Surrogate-model predictions

surrogate r2SCAN+rVV10 predicts that I4/mmm Mn2Au(110) on Fm-3m K2SiF6(111) (remark: this method failed a lab check: work of separation) has a work of interfacial separation of 0.18 J/m2. surrogate r2SCAN+rVV10 gives Nb(110) [Im-3m] covered by Ni3Se2(10-11) [R32] a work of interfacial separation of 3.09 J/m2. surrogate r2SCAN+rVV10 gives R-3 ZnPdF6(0001) on R-3 NiTiO3(0001) a work of interfacial separation of 2.25 J/m2. surrogate r2SCAN+rVV10 gives Pm-3m BaMoO3(111) on P3121 AlPO4(0001) (remark: this method failed a lab check: work of separation) a work of interfacial separation of 2.27 J/m2. surrogate r2SCAN+rVV10 predicts that Mg(0001) [P63/mmc] covered by BaAg5(0001) [P6/mmm] has a work of interfacial separation of 1.75 J/m2. surrogate r2SCAN+rVV10 predicts that Fm-3m ZrB12(100) on P63/mmc MnAs(10-10) has a work of interfacial separation of 1.89 J/m2. surrogate r2SCAN+rVV10 gives Ni2In3(0001) [P-3m1] covered by Cr(111) [Im-3m] a work of interfacial separation of 3.56 J/m2. surrogate r2SCAN+rVV10 predicts that In(101) on NbB(111) (CrB structure) (remark: this method has passed no lab check, and failed one on pairs that react) has a work of separation (WoS) of 2.33 J/m2. surrogate r2SCAN+rVV10 predicts that HoTl(100) [Pm-3m] covered by Ni3Sn4(100) [C2/m] has a work of interfacial separation of 3.31 J/m2. surrogate r2SCAN+rVV10 predicts that P63/mmc Cd(10-11) on I-42d CuAlTe2(110) (remark: this method failed a lab check: work of separation) has a work of interfacial separation of 0.89 J/m2. surrogate r2SCAN+rVV10 gives CrB4(001) [Pnnm] covered by PdHg(101) [P4/mmm] a work of interfacial separation of 2.45 J/m2. surrogate r2SCAN+rVV10 predicts that Nb4N5(100) [I4/m] covered by NbIr(101) [P4/mmm] has a work of interfacial separation of 2.72 J/m2.